crystal  space group  functional  estimated energy band gap [eV]
K3InAs2  Ibam  ML-HSE06 hybrid DFT  1.2
Mn11Al18Cu3Au  Pnma  ML-HSE06 hybrid DFT  0.0
TiO(TeO4)  Pnma  ML-GW (G0W0 from r²SCAN)  4.1
monoclinic ordered YCoSi2.5Ge4.5  No. 9  ML-HSE06 hybrid DFT  0.2
GeS  Ama2  ML-HSE06+D3  1.1
monoclinic Tc3SiO8  No. 14  ML-DD-r²SCANH with spin-orbit coupling  1.8
Na2AgGdBr6  C2  ML-HSE06 hybrid DFT  4.4
orthorhombic PbC2O4·2H2O  No. 62  ML-HSE06 hybrid DFT  4.5
monoclinic RbBa2HfNb3O12  No. 15  ML-PBE0  4.8
monoclinic Cs7Eu3PuHBr18  No. 5  ML-DD-r²SCANH with spin-orbit coupling  3.3
rhombohedral Na12Gd4Ag3Te5O30  No. 146  ML-GW (G0W0 from r²SCAN)  1.7
trigonal Fr4PoSeS6  No. 147  ML-HSE06 hybrid DFT  2.5
cubic Ti3In3C  No. 227  ML-HSE06 hybrid DFT  0.0
rhombohedral KAcTe2  No. 166  ML-HSE06 hybrid DFT  2.5
CuBiS2  I-42d  ML-QSGW  1.1
C10H16B2Cl6P2  Cmc21  ML-HSE06 hybrid DFT  5.3
tetragonal AgBe2AlS4  No. 82  ML-HSE06 hybrid DFT  3.8
monoclinic NaBeInF6  No. 11  ML-HSE06 hybrid DFT  7.4
trigonal Na2Ba4O5  No. 164  ML-HSE06 hybrid DFT  3.8
tetragonal BaLi6Mg2Ge3O12  No. 88  ML-HSE06 hybrid DFT  5.7
tetragonal Ca8Hf3Se5O24  No. 139  an ML model of an optimally tuned hybrid with spin-orbit coupling  4.9
orthorhombic MnLu2CoO8  No. 65  ML-HSE06 hybrid DFT  0.2
tetragonal LiY(TeO4)2  No. 82  ML-HSE06 hybrid DFT  3.9
monoclinic Na3Hg2NpO6  No. 12  ML-HSE06 hybrid DFT  2.7